Surrogate-model predictions

With estimated r²SCAN+rVV10, we obtain for R-3m B13C2(01-12) on Fm-3m CaF2(110) (remark: this method failed a lab check: work of separation) a work of separation (WoS) of 1.28 J/m^2.

Calculations on Ta2C(0001) [P-3m1] grown on Sr3V2O8(01-15) [R-3m] with estimated r²SCAN+rVV10 (remark: this method failed a lab check: work of separation) yield a work of separation (WoS) of 1.95 J/m^2.

With estimated r²SCAN+rVV10, we obtain for PdSe2(001) [Pbca] grown on LaYO3(100) [Pnma] a work of separation (WoS) of 0.58 J/m^2.

With estimated r²SCAN+rVV10, we obtain for ZrTe3(10-1) [P21/m] grown on SiGe(110) [F-43m] (remark: this method failed a lab check: work of separation) a work of separation (WoS) of 1.39 J/m^2.